About these data: all values are estimated by a machine-learned model of the named method and are neither calculated nor measured. Some random noise has been added.

The estimated r²SCAN data give the interfacial work of separation for a layer of CuPd(110) on a substrate of PtCoO₂(011̄2) with H at a dose of 5.8e14 cm^-2 sandwiched between them (remark: not checked against measurements) as about 1.5 J/m2.
When an overlayer of Cu(001) on ZrN(001) with 8.4e14 H atoms per square centimetre at the buried interface (remark: this method has passed no lab check, and failed one on pairs that react) is treated with estimated r²SCAN+rVV10, the relaxed interfacial work of separation is 2.0 J/m2.
The estimated r²SCAN+rVV10 prediction for the impurity-modified work of separation of the Tl(0001)-on-TiC(001) interface carrying N at an areal density of 11.4 nm^-2 (remark: this method has passed no lab check, and failed one on pairs that react) is about 0.8 J/m2.
For the Ag(111)/Ti₅Si₃(101̄0) stack with 9.9 atoms of Cl per square nanometre between the layers (remark: not checked against measurements), the relaxed separation work (lower of the values for leaving the impurity on the film or on the substrate) at the estimated r²SCAN level of theory is 0.59 J/m2.
Evaluating the impurity-modified work of separation for In(101) deposited over an amount of Cl equivalent to 1/2 ML on CoSi₂(110) (remark: this method has passed no lab check, and failed one on pairs that react) with estimated r²SCAN+rVV10 gives 1.16 J/m2.
The table lists the estimated r²SCAN relaxed separation work for the Pb(001)-on-YF₃(001) interface carrying 1.50 ML of Mg (remark: not checked against measurements) as about 0.80 J/m2.
Estimated r²SCAN+rVV10 puts the relaxed work of adhesion for Nb-terminated NbB₂(0001) covered first with 0.43 ML of Cl and then with Sb(0001) (remark: this method has passed no lab check, and failed one on pairs that react) at 1.54 J/m2.
The table lists the estimated r²SCAN+rVV10 relaxed adhesion energy (work per area to split the interface, minimized over which surface keeps the impurity) for MoB₂(011̄2) coated with Ag(111), with F at a dose of 5.8e14 cm^-2 at the boundary (remark: this method has passed no lab check, and failed one on pairs that react) as 1.0 J/m2.
Applied to Au(111) on CoSi(110) with 1.2e15 O atoms per square centimetre between them (remark: this method has passed no lab check, and failed one on pairs that react), estimated r²SCAN+rVV10 gives the relaxed work of separation (cost per unit area of detaching the film, with the impurity on the more favourable face) as 0.2 J/m2.
The estimated r²SCAN relaxed work of separation (impurity left on the energetically preferred surface) for a film of Pt(001) on PtCoO₂(112̄0) with Mg at 12.7 atoms per nm² at the interface (remark: not checked against measurements) is 2.5 J/m2.
The table lists the estimated r²SCAN+rVV10 relaxed interfacial work of separation for the interface between Ir(001) and ZrSiO₄(100) containing 11.0 atoms of C per square nanometre (remark: this method failed a lab check: a work of adhesion's change between two substrates) as 0.59 J/m2.
For reference, the estimated r²SCAN+rVV10 film-substrate work of separation (including relaxation, with the impurity remaining on the surface where it is more stable) for a film of Au(111) on BaO-terminated BaZrO₃(001) with F at 0.79 monolayer coverage at the interface (remark: this method failed a lab check: a work of adhesion's change between two substrates) is 0.64 J/m2.
In the estimated r²SCAN+rVV10 description of a layer of RuAl(110) on a substrate of Mo₂C(111) with 8.2 H atoms per square nanometre sandwiched between them (remark: this method has passed no lab check, and failed one on pairs that react), the relaxed separation work is 2.7 J/m2.
Going by estimated r²SCAN, the relaxed work of separation (cost per unit area of detaching the film, with the impurity on the more favourable face) for Co(0001) on Si₂N₂O(110) with an amount of Cl equivalent to 0.67 ML trapped beneath the film (remark: not checked against measurements) should be about 1.0 J/m2.
For Pt(001) on PtCoO₂(011̄2) with 1.2e15 atoms/cm² of O between them (remark: not checked against measurements), we find the estimated r²SCAN relaxed separation energy per unit area to be 1.4 J/m2.
Going by estimated r²SCAN, the work of adhesion (energy per area to part the interface into relaxed surfaces, leaving the impurity where the energy is lower) for an overlayer of Re(0001) on Mo₂N(001) with 2/3 ML of N at the buried interface (remark: not checked against measurements) should be 3.3 J/m2.
